# Machine-learning estimates for known or invented materials

Calculations on a neutral O vacancy in Pb3FeTiO7 (I4mm) (O-rich) with ML-r2SCAN+U yield an E_form of 2.9 eV.
With ML-r2SCAN meta-GGA, we obtain for the V_{O}⁰ defect in orthorhombic WBi2YO8 (Cmmm) (under oxygen-rich conditions) an E_form of 1.2 eV.
With ML-r2SCAN meta-GGA, we obtain for the V_{Si}⁰ defect in trigonal Fe2Mn8Si5 (P3m1) (under silicon-rich conditions) an E_form of 1.7 eV.
Calculations on the V_{Mg}⁰ defect in monoclinic CrMg2PN4 (P2/m) (under magnesium-rich conditions) with ML-r2SCAN meta-GGA yield an E_form of 4.0 eV.
With ML-r2SCAN+rVV10, we obtain for the V_{Te}⁰ defect in tetragonal Y2CuTe4 (I-4) (under tellurium-rich conditions) an E_form of 1.3 eV.
With ML-r2SCAN meta-GGA, we obtain for the V_{O}⁰ defect in tetragonal MoGd2O6 (I-42m) (under oxygen-rich conditions) an E_form of 5.0 eV.
With ML-r2SCAN meta-GGA, we obtain for the V_{As}⁰ defect in scheelite-type LuAsO4 (under arsenic-rich conditions) an E_form of 10.1 eV.
Calculations on the v_{Si}⁰ defect in orthorhombic VSiC3 (Cmcm) (under silicon-rich conditions) with ML-r2SCAN meta-GGA yield an E_form of 1.7 eV.